Estimates, from a fitted model

Columns: ML-estimated bulk modulus B [gigapascals]; ML-estimated Young's modulus [gigapascals]
Ba0.92Ni4As6.2Ge5.8: 96, 130
cobaltic sulfide: 104, 151
CaLi$_{2}$S$_{2}$O$_{12}$H$_{8}$: 33.9, 38.1
Nb$_{2}$Zr: 139, 65
Ni$_{2}$YP$_{2}$C: 159, 203
TbSe$_{4}$: 40.4, 51
YbMn$_{1.99}$Mg$_{0.01}$As$_{2}$: 55, 89
FeGa$_{3}$GeBO$_{9}$: 153, 150
Mg$_{2}$O: 85, 122
RhOF: 152, 149
Ni2ZnS3: 86, 99
CuI$_{3}$ (space group Pnma, #62): 14.0, 19.2
Zr$_{2}$Tb$_{2}$O$_{7}$: 170, 231
elemental fluorine: 4.01, 8.9
FH2O5TbTe: 82, 93
Pm$_{0.95}$Sn$_{0.05}$: 37.7, 47.8